Estimated by a model fitted to DFT

compound & method & remark & work of separation W$_{sep}$ [J/m^2] \\
\hline
I4/mcm V5Si3(101) on P63/mmc Ti2GaN(0001) & ML-estimated r2SCAN+rVV10 & - & 4.59 \\
Fm$\bar{3}$m Pt(110)/P2$_{1}$/c Ba$_{3}$As$_{14}$(010) junction & ML-estimated r2SCAN+rVV10 & this method failed a lab check: work of separation & 2.64 \\
I4/mcm Hf$_{2}$Si(001)/P4$_{1}$2$_{1}$2 TeO$_{2}$(101) junction & ML-estimated r2SCAN+rVV10 & this method failed a lab check: work of separation & 5.15 \\
Pm$\bar{3}$m HoMg(100)/Fm$\bar{3}$m HoS(100) junction & ML-estimated r2SCAN+rVV10 & - & 1.71 \\
P63/mcm Hf5Si3(10-10) on Aem2 Bi2TeO5(100) & ML-estimated r2SCAN+rVV10 & this method failed a lab check: work of separation & 3.45 \\
P63/mmc CuS(0001) on I4/mmm In(001) & ML-estimated r2SCAN+rVV10 & - & 1.05 \\
Cmcm YGe$_{3}$(010)/Fd$\bar{3}$m ZnAl$_{2}$O$_{4}$(100) junction & ML-estimated r2SCAN+rVV10 & this method failed a lab check: work of separation & 3.05 \\
P6$_{3}$/m Nb$_{3}$S$_{4}$(10$\bar{1}$0)/Fm$\bar{3}$m NbN(100) junction & ML-estimated r2SCAN+rVV10 & - & 1.8 \\
Fm-3m Cu(100) on Pm-3m TiTc(110) & ML-estimated r2SCAN+rVV10 & - & 4.11 \\
Pm$\bar{3}$m NiAl(110)/Fm$\bar{3}$m TaN(100) junction & ML-estimated r2SCAN+rVV10 & - & 2.37 \\
P4$_{2}$/mnm NiF$_{2}$(100)/P$\bar{4}$m2 InGaSb$_{2}$(112) [zincblende (110)] junction & ML-estimated r2SCAN+rVV10 & - & 0.47 \\
Pnma Ni2Si(001) on R-3 BaSnF6(01-12) & ML-estimated r2SCAN+rVV10 & this method failed a lab check: work of separation & 0.76 \\
Im$\bar{3}$m Cs(100)/P6/mmm ZrB$_{2}$(10$\bar{1}$1) junction & ML-estimated r2SCAN+rVV10 & - & 0.83 \\
I4$_{1}$md NbAs(001)/I$\bar{4}$2m NiSi$_{3}$P$_{4}$(100) junction & ML-estimated r2SCAN+rVV10 & this method failed a lab check: work of separation & 3.24 \\
P63/mmc Ta4AlC3(0001) on P-62m SrAs(10-10) & ML-estimated r2SCAN+rVV10 & this method failed a lab check: work of separation & 2.37 \\
I4/mcm BaTe$_{2}$(112)/Pmn2$_{1}$ Ag$_{3}$AsS$_{4}$(110) junction & ML-estimated r2SCAN+rVV10 & - & 0.55 \\